Estimated by a model fitted to DFT

ML-estimated HSE predicts that O on C's site next to Ta on Si's site in 3C-SiC [F-43m] (remark: shallow levels aren't counted) has a transition level above valence band (+2/+1) of 1.1 eV.
surrogate HSE predicts that the Ba-Mg pair (BaGa–MgGa) in monoclinic gallium oxide (remark: shallow levels aren't counted) has a transition level above valence band (-1/-2) of 1.86 eV.
estimated HSE gives the Te-C pair (Te_O–C_i) in hafnon (hafnium silicate) (remark: shallow levels aren't counted) a transition level above valence band (+6/+4) of 0.37 eV.
ML-HSE predicts that the La-Li pair (LaAl–LiAl) in α-alumina [R-3c, #167] (remark: shallow levels aren't counted) has a transition level above valence band (-1/-2) of 2.11 eV.
ML-estimated HSE predicts that the Cu-F pair (Cu_Ge–F_i) in zinc blende SiGe (atomically ordered alloy) (remark: shallow levels aren't counted) has a transition level above valence band (0/-2) of 0.59 eV.
ML-estimated HSE predicts that P on Hf's site next to interstitial H in monoclinic HfO2 [P21/c] (remark: shallow levels aren't counted) has a transition level above valence band (+2/0) of 3.35 eV.
ML-predicted HSE gives the Cr-Ni pair (Cr_i–Ni_i) in diamond cubic silicon [Fd-3m, #227] (remark: shallow levels aren't counted) a transition level above valence band (+1/0) of 1.06 eV.
ML-estimated HSE predicts that the Lu-Sr pair (LuHf–SrZr) in HfZrO4 (HZO) [Pc, #7] (atomically ordered alloy) (remark: shallow levels aren't counted) has a transition level above valence band (0/-1) of 0.86 eV.
estimated HSE gives the Mn-S pair (MnSn–SO) in rutile tin dioxide (remark: shallow levels aren't counted) a transition level above valence band (+2/0) of 1.51 eV.
surrogate HSE predicts that Cl on O's site next to interstitial Cu in monoclinic ZrO2 [P21/c] (remark: shallow levels aren't counted) has a transition level above valence band (+3/+2) of 2.06 eV.